Predictions of a model fitted to DFT for possibly hypothetical materials (not first-principles results).

K2Cu2(SeO3)3 [C2/m] was studied in ML-r2SCAN+U, where its predicted band-gap energy equals 1.93 eV.

C15b Laves phase CaMgNi4 was studied in ML-r2SCAN, where its B0 equals 115 GPa.

the NaSb0.5Nb0.5O3/Pb0.5Sr0.5HfO3 heterojunction, coherently strained to (001)-oriented KTaO3 was studied in an ML model of a dielectric-dependent hybrid+SOC (remark: this method failed a lab check), where its VBO (NaNb0.5Sb0.5O3 relative to Sr0.5Pb0.5HfO3) equals -1.12 eV.

a Pnma TiSi(001)/Ia-3 AgSbF6(110) junction was studied in ML-r2SCAN+rVV10 (remark: this method failed a lab check), where its work of separation W_sep equals 2.22 J m-2.

Within ML-r2SCAN+U, AcNiRhO6 [P42nm] (remark: without LO-TO splitting) is found to have a highest phonon wavenumber at q = 0 (without LO–TO splitting) of 703 cm⁻¹.

Within ML-r2SCAN+rVV10, amorphous C26H20Hf54 (2.052 g/cm3) (remark: a learned potential made the glass) is found to have a Young modulus of 144 GPa.

Within ML-r2SCAN, the (1-10) surface of SrCa2Hg3O6 [P-1] is found to have a surface energy of 0.46 J m-2.

BaBe2N2 [Pnma] was studied in ML-HSE06, where its predicted band-gap energy equals 2.63 eV.

La42Hf3Au15N8 [Fm-3m] was studied in ML-r2SCAN, where its B0 equals 58 GPa.

Na migration by the vacancy mechanism in Na2SiO3 [P212121] (charge: 1, path: the easiest) was studied in ML-r2SCAN on a learned potential's paths, where its diffusion energy barrier equals 0.38 eV.

amorphous S10Sb15Si6Te69 was studied in ML-r2SCAN+D3 (remark: a learned potential made the glass), where its per-atom formation energy equals 0.00 eV per atom.

a P-3m1 CaMg2Sb2(0001)/P63/mmc WS2(0001) junction was studied in ML-r2SCAN+rVV10 (remark: this method failed a lab check), where its work of separation W_sep equals 0.39 J m-2.

the Ba8Bi4ScGa3O24 (100) surface [Imma] was studied in ML-r2SCAN, where its E_vac − E_VBM equals 5.58 eV.

Within ML-r2SCAN, Dy(SO3)Cl [Pnma] is found to have an εs of 7.6.

Va_P⁰ in BaCuP [P63/mmc] (μ_P at the P-rich limit) was studied in ML-r2SCAN+rVV10, where its formation energy equals 3.75 eV.

RhSi on 4H-SiC(000-1) was studied in ML-r2SCAN, where its interfacial energy σ equals 1.76 J m-2.

Within ML-r2SCAN+rVV10, KEuBr3 [Cmcm] is found to have an electron band mass of 0.46 m0.

Within ML-r2SCAN+rVV10, Ga at infinite dilution in C [P63/mmc] is found to have a dissolution energy from the elemental solute of 6.91 eV.

Sm at infinite dilution in Ti [P63/mmc] was studied in ML-r2SCAN, where its dissolution energy from the elemental solute equals 1.54 eV.

Within ML-r2SCAN+rVV10, Cs2SiTeSe [P21/m] is found to have an effective mass of holes of 1.46 m0.

PtSn on GaP(001) was studied in ML-r2SCAN, where its interfacial energy σ equals 0.93 J m-2.

SiO2/HfO2 (amorphous, oxide dipole layer with Ga/B = 75/25) was studied in ML-r2SCAN (remark: a learned potential made the glass; this method failed a lab check; the HfO2 is largely crystalline), where its threshold voltage shift equals 0.097 V.

Va_Te⁰ in CsNdZnTe3 [Cmcm] (μ_Te at the Te-rich limit) was studied in ML-r2SCAN+rVV10, where its formation energy equals 2.90 eV.

The (110) surface of Ba2Br3Cl [Fm-3m] was studied in an ML model of the study of adsorption in HSE06 (starting from r2SCAN's structures), where its CO adsorption energy (HSE06) equals -0.03 eV.